A fitted model's guesses for possibly hypothetical materials:

[ML-HSE06 on a learned potential's paths] KNaYTlO4 (P21212), Na vacancy diffusion, ion charge: 2, path: the easiest: barrier height for migration = 0.72 eV
[ML-r²SCAN+rVV10 on a learned potential's paths] Li8Mg4Hg3ZnP8 (P-4), Mg migration by the interstitial mechanism, charge: 3, path: the easiest: barrier height for migration = 0.80 eV
[ML-r²SCAN on a learned potential's paths] Lu2O3 (Ia-3), Lu migration by the vacancy mechanism, charge: 3, path: the easiest: barrier height for migration = 2.50 eV
[ML-r²SCAN on a learned potential's paths] La5SnZn4 (P4/mmm), La hopping between interstitial positions, path: the easiest: barrier height for migration = 0.26 eV
[ML-r²SCAN+rVV10 on a learned potential's paths] Na2LiAlAs2 (Cmce), Na vacancy diffusion, ion charge: 1, path: the easiest: barrier height for migration = 0.45 eV
[ML-HSE06 on a learned potential's paths] BaNb2O6 (C2221), O vacancy diffusion, ion charge: -2, path: the easiest: barrier height for migration = 0.84 eV
[ML-r²SCAN on a learned potential's paths] CoSi (P213), Co migration by the interstitial mechanism, path: the easiest: barrier height for migration = 1.23 eV
[ML-r²SCAN on a learned potential's paths] Mn6Ge2B (P-62m), Ge vacancy diffusion, path: the easiest: barrier height for migration = 0.99 eV
[ML-HSE06 on a learned potential's paths] SrScO(BO3) (Pnma), Sr hopping between interstitial positions, ion charge: 2, path: the easiest: barrier height for migration = 0.50 eV
[ML-r²SCAN+rVV10 on a learned potential's paths] SrDyCuTe3 (P-1), Cu hopping between interstitial positions, ion charge: 1, path: the easiest: barrier height for migration = 0.60 eV
[ML-r²SCAN on a learned potential's paths] RuSb2Te (Immm), Sb hopping between interstitial positions, path: the easiest: barrier height for migration = 0.58 eV
[ML-r²SCAN+rVV10 on a learned potential's paths] ScSb (F-43m), Sc migration by the interstitial mechanism, charge: 3, path: the easiest: barrier height for migration = 0.78 eV